# ML estimates for real and hypothetical materials

| crystal | space group | case | theory | remark | result |
|---|---|---|---|---|---|
| hexagonal YMn2Ga4Co4 | P63mc | - | ML-DFT (r2SCAN) | - | estimated band gap 0.0 eV |
| YAl0.25Lu0.75O3/Sr0.5Pb0.5Hf0.75Ti0.25O3 on SrTiO3(001) | - | - | an ML model of a dielectric-dependent hybrid with spin–orbit coupling | this method failed a lab check | valence band offset (YAl0.25Lu0.75O3 relative to Sr0.5Pb0.5Hf0.75Ti0.25O3) -0.4 eV |
| orthorhombic CeO(SO4) | Pnma | - | ML-hybrid DFT (HSE06) | - | estimated band gap 3.1 eV |
| orthorhombic Ta10Si5GeBiAs3 | Cmcm | - | ML-DFT (r2SCAN) | - | resistivity ρ at 300 K 55 μΩ cm |
| orthorhombic Mn3Zr11 | Cmmm | - | ML-DFT (r2SCAN) | - | bulk modulus K 88 GPa |
| InAs1−xPx (x = 0.5625)/In0.375Al0.1875Ga0.4375Sb on a (001) GaSb substrate | - | - | ML-HSE06 with spin–orbit coupling | this method failed a lab check | valence band offset (InAs0.4375P0.5625 relative to In0.375Al0.1875Ga0.4375Sb) -0.8 eV |
| rhombohedral YSb3Te6 | R-3m | Te diffusion via vacancies, ion charge: -2, path: the easiest | ML-r2SCAN+rVV10 on a learned potential's paths | - | activation energy for migration 1.3 eV |
| monoclinic FrTi2Br7 | P21/m | at T = 300 K | ML-r2SCAN+U+rVV10 | - | κ_lat without phonon-isotope scattering 0.6 W/(m K) |